Estimates only: a machine-learned model predicted what each named method would give, and no value below is a calculation or measurement. Some random noise has been added.

We consider substitutional aluminum on the Si site located at the Si(111)/Pb (fcc) boundary (remark: an idealized interface), for which the surrogate DFT (r2SCAN) dopant segregation energy (positive if the dopant prefers the semiconductor interior to every interface site) is -0.7 eV.
Within the surrogate DFT (r2SCAN) approximation, the relaxed interfacial work of separation for the In(101)/NaF(001) interface with oxygen impurities at 4.4e14 cm⁻² (remark: not checked against measurements) takes the value 0.3 J/m2.
Surrogate hybrid DFT (HSE06) predicts the pair binding energy (neutral pair from neutral constituents, energy released on pairing) for the $\mathrm{Au_{Ge}}$–$\mathrm{Pt_{Si}}$ complex in zinc-blende Si$_{0.5}$Ge$_{0.5}$ (ordered arrangement of the alloy atoms) to be 0.2 eV.
The predicted relaxed adhesion energy (work per area to split the interface, minimized over which surface keeps the impurity) for BeO(11-20) covered first with 12.3 atoms/nm² of phosphorus and then with Ta(110) (remark: not checked against measurements), using surrogate DFT (r2SCAN), is about 0.02 J/m2.
Next is the silver interstitial attached to a vacancy whose nearest neighbours include two C in diamond cubic Si (Fd3̄m, cubic) (remark: all defects neutral), where surrogate hybrid DFT (HSE06) puts the binding energy of the added interstitial at 4.3 eV.
In surrogate DFT (r2SCAN), the relaxed work of separation associated with a layer of Mo(110) on a substrate of La2SiO5(-101) with 1/4 ML of fluorine sandwiched between them (remark: not checked against measurements) is 0.9 J/m2.
The surrogate hybrid DFT (HSE06) prediction for the binding energy (positive if they attract) (between neutral defects) of a substitutional vanadium impurity at the silicon site next to nitrogen in an interstitial position in zinc-blende Si₀.₅Ge₀.₅ (chemically ordered alloy) is about 2.6 eV.
The segregation energy (final minus initial energy as the dopant leaves the semiconductor interior for the best interface site) that surrogate DFT (r2SCAN) assigns to a substitutional sulfur atom at the interface of Si(110) with an overlayer of Ti3Pd5 (remark: an idealized interface) is -2.03 eV.
Property: complex binding energy (neutral pair from neutral constituents, positive if bound); system: the (Co_Ge–Ba_Si) defect complex in zinc-blende SiGe (an ordered alloy); surrogate hybrid DFT (HSE06) value: 1.6 eV.
The E_b (energy cost of separating the pair) for neutral pair from neutral constituents that surrogate hybrid DFT (HSE06) assigns to Nb on Zn's site next to interstitial Cr in wurtzite ZnO (P63mc) is about 0.9 eV.
With surrogate DFT (r2SCAN), the bulk-to-interface transfer energy (dopant energy at the best interface site minus that in the semiconductor) for aluminum occupying one Ge site at the plane of contact between Tl and Ge(111) (remark: an idealized interface) is -0.3 eV.
For Au(001) bonded to VB(111) with 1.9 atoms/nm² of sulfur in between (remark: this method has passed no lab check, and failed one on pairs that react), the relaxed adhesion energy (work per area to split the interface, minimized over which surface keeps the impurity) at the surrogate r²SCAN+rVV10 level of theory is about 1.9 J/m2.
Surrogate DFT (r2SCAN) segregation energy (energy change on moving the dopant from inside the semiconductor to its most stable interface site) for antimony on the Si sublattice at the Si(001) face beneath a layer of Al2Ti2O7 (remark: an idealized interface; a learned potential made the glass): -0.7 eV.
Note that the surrogate hybrid DFT (HSE06) binding energy (positive if they attract) (between neutral defects) for a complex of substitutional silver on the germanium site and a niobium interstitial in zinc-blende GeSi (alloy in an ordered configuration) is 2.1 eV.
[surrogate DFT (r2SCAN)] The segregation energy (negative when the best interface site is more stable than a site inside the semiconductor) for a substitutional aluminum atom at the buried interface of TiIr-covered Si(110) (remark: an idealized interface) is about -1.4 eV.
Surrogate DFT (r2SCAN) | Cu(111)/Nb-ended NbB2(0001) with a sheet density of 1.3e15 chromium atoms per cm² between film and substrate (remark: not checked against measurements) | relaxed interfacial work of separation | 3.29 J/m2
The table lists the surrogate hybrid DFT (HSE06) total vacancy-dopant binding energy for a vacant site bordered by one Bi and one Se in substitutional positions in α-germanium (remark: all defects neutral) as 4.1 eV.
With the surrogate hybrid DFT (HSE06) functional, the binding energy Eb (positive = bound) for neutral pair from neutral constituents for Pd on Si's site next to W on Si's site in diamond cubic Si (Fd-3m) works out to 0.95 eV.
